Machine-learning estimates for materials that may not exist (not first-principles results):

Calculations on crystalline Ta3YN4 on amorphous SiO2 with ML-r2SCAN (remark: a learned potential made the glass) yield a W_sep (unrelaxed) of 1.11 J m-2.

With ML-r2SCAN, we obtain for the interface between Ag3Ir and a-Al2O3, with 2 interfacial O atoms per nm² (remark: a learned potential made the glass) a W_sep (unrelaxed) of 1.60 J m-2.

With ML-r2SCAN, we obtain for largely disordered Al3Sc on amorphous ZrO2 (remark: a learned potential made the glass) a W_sep (unrelaxed) of 2.70 J m-2.

Calculations on the interface between largely disordered BaMo and a-Al2O3, with 4.5 interfacial O atoms per nm² with ML-r2SCAN (remark: a learned potential made the glass) yield a W_sep (unrelaxed) of 2.32 J m-2.

Calculations on the interface between Zn3Ti and a-Al2O3 with ML-r2SCAN (remark: a learned potential made the glass) yield a W_sep (unrelaxed) of 1.23 J m-2.

Calculations on the interface between crystalline CaN and a-Al2O3, with 4.5 interfacial O atoms per nm² with ML-r2SCAN (remark: a learned potential made the glass) yield a W_sep (unrelaxed) of 2.93 J m-2.

Calculations on largely disordered SrTa on amorphous ZrO2 with 4.5 O/nm² between them with ML-r2SCAN (remark: a learned potential made the glass) yield a W_sep (unrelaxed) of 3.58 J m-2.

With ML-r2SCAN, we obtain for the interface between Nb3Y and a-ZrO2 (remark: a learned potential made the glass) a W_sep (unrelaxed) of 3.82 J m-2.

With ML-r2SCAN, we obtain for the interface between Y3Ta and a-HfO2 (remark: a learned potential made the glass) a W_sep (unrelaxed) of 3.77 J m-2.

With ML-r2SCAN, we obtain for the interface between largely disordered TiPt and a-HfO2, with 7 interfacial O atoms per nm² (remark: a learned potential made the glass) a W_sep (unrelaxed) of 4.10 J m-2.

With ML-r2SCAN, we obtain for the interface between CoSi and a-SiO2 (remark: a learned potential made the glass) a W_sep (unrelaxed) of 0.31 J m-2.

With ML-r2SCAN, we obtain for PtRe on amorphous HfO2 with 7 O/nm² between them (remark: a learned potential made the glass) a W_sep (unrelaxed) of 2.39 J m-2.